# Values estimated by a neural network for real and hypothetical materials

When InSnSiN3 (P21, no. 4) is calculated with ML-HSE06, the estimated band gap is 1.99 eV.
We ran ML-HSE06 on MgMnGaO4 (P4122, no. 91) and found that its estimated band gap is 2.89 eV.
When CsLi2CuS2 (I4/mmm, no. 139) is calculated with ML-HSE06, the estimated band gap is 3.22 eV.
When NaLi(BH4)2 (Cmc21, no. 36) is calculated with ML-HSE06, the estimated band gap is 7.59 eV.
When Sc6TeP3 (P21/m, no. 11) is calculated with ML-HSE06, the estimated band gap is 0.00 eV.
When K6MgO4 (P63mc, no. 186) is calculated with ML-HSE06, the estimated band gap is 3.28 eV.
When LaBS3 (Pna21, no. 33) is calculated with ML-HSE06, the estimated band gap is 3.45 eV.
We ran ML-HSE06 on BaCaPtTe3 (Cmcm, no. 63) and found that its estimated band gap is 0.00 eV.
We ran ML-HSE06 on Mg8Mn7SnF32 (P63/m, no. 176) and found that its estimated band gap is 4.49 eV.
We ran ML-HSE06 on K17SrMg9OF35 (I4mm, no. 107) and found that its estimated band gap is 4.92 eV.
When CrAg2Cu8 (P-1, no. 2) is calculated with ML-HSE06, the estimated band gap is 0.00 eV.
We ran ML-HSE06 on Ca3ZrHgSe6 (P1, no. 1) and found that its estimated band gap is 1.80 eV.
We ran ML-HSE06 on ZnAl2SnN4 (I-4, no. 82) and found that its estimated band gap is 3.02 eV.
When Li18Nb17TcO36 (P3m1) is calculated with ML-HSE06, the estimated band gap is 1.71 eV.
When Mg2CdP2 (I-42d, no. 122) is calculated with ML-HSE06, the estimated band gap is 2.00 eV.
When Zn2ScAsO6 (R3, no. 146) is calculated with ML-HSE06, the estimated band gap is 4.60 eV.
When Fr2Th(PO4)2 (P21/c, no. 14) is calculated with ML-HSE06, the estimated band gap is 6.49 eV.
When Y2Sc4O9 (P63cm, no. 185) is calculated with ML-HSE06, the estimated band gap is 4.85 eV.
When Ba2Ra3V2N7 (Pbcm, no. 57) is calculated with ML-HSE06, the estimated band gap is 0.94 eV.
We ran ML-DD-RSH-CAM with spin-orbit coupling on Na6Be8O11 (P-1, no. 2) and found that its estimated band gap is 8.05 eV.
We ran ML-HSE06 on Rb2LaAcS4 (P2/m, no. 10) and found that its estimated band gap is 3.48 eV.
When NiIrSe4 (C2/m, no. 12) is calculated with ML-HSE06, the estimated band gap is 0.00 eV.
When Rb2GaRhO4 (P2/m, no. 10) is calculated with ML-HSE06, the estimated band gap is 3.14 eV.
When HgSc8Cr8F48 (F-43m) is calculated with ML-HSE06, the estimated band gap is 3.70 eV.